compound  symmetry  method  remark  result
rhombohedral GeBO3F  R3  ML-r2SCAN  -  electronic permittivity 2.31
non-crystalline Zn0.7Si0.3O0.61N0.46  -  ML-r2SCAN+rVV10  a learned potential made the glass  formation energy -1.41 eV/atom
Sr2PdGa2  C2/c  ML-r2SCAN  -  estimated band gap 0.00 eV
film of PtY on HfSiO4  -  ML-r2SCAN  a learned potential made the glass; this method failed a lab check  effective work function 3.79 eV